Surrogate-model predictions

ML-estimated r2SCAN+rVV10 predicts that RuAl2(001) deposited on BaSi2O5(100) has a work of separation of 0.4 J/m². ML-estimated r2SCAN+rVV10 predicts that FeNi(001) deposited on Dy(0001) has a work of separation of 3.4 J/m². ML-estimated r2SCAN+rVV10 gives Zn2PN3(100) deposited on AlPO4(10-10) a work of separation of 0.6 J/m². ML-estimated r2SCAN+rVV10 gives CoPt(101) deposited on Ta2O5(110) (remark: this method failed a lab check: work of separation) a work of separation of 1 J/m². ML-estimated r2SCAN+rVV10 gives P-3m1 SiTe2(0001) on Pbam Y4C5(110) a work of separation of 1.6 J/m². ML-estimated r2SCAN+rVV10 predicts that FePt(001) deposited on ErAs(100) has a work of separation of 2.6 J/m². ML-estimated r2SCAN+rVV10 gives VB(111) deposited on MgCu2(111) a work of separation of 3.7 J/m². ML-estimated r2SCAN+rVV10 gives MoSi2(110) deposited on In4Se3(100) (remark: this method failed a lab check: work of separation) a work of separation of 1.4 J/m². ML-estimated r2SCAN+rVV10 gives P6/mmm YSi2(10-11) on P63/mmc Ti2GaC(0001) a work of separation of 3.6 J/m². ML-estimated r2SCAN+rVV10 predicts that AlNbO4(110) deposited on Au2O3(010) has a work of separation of 1.2 J/m². ML-estimated r2SCAN+rVV10 gives YI3(0001) deposited on ZrSe2(0001) a work of separation of 0.2 J/m². ML-estimated r2SCAN+rVV10 gives P4/mmm CoPt(001) on P6/mmm YSi2(10-11) a work of separation of 3.9 J/m². ML-estimated r2SCAN+rVV10 predicts that In(101) deposited on WB2(10-12) has a work of separation of 2.1 J/m². ML-estimated r2SCAN+rVV10 gives NiSb(0001) deposited on Ni2In3(0001) a work of separation of 3 J/m². ML-estimated r2SCAN+rVV10 predicts that R3m Sb2TeSe2(0001) on F-43m InP(111)B has a work of separation of 0.3 J/m². ML-estimated r2SCAN+rVV10 gives Cu(001) on top of 4H-structured SiC(10−10) (remark: this method failed its lab check) a work of separation of 2.9 J/m².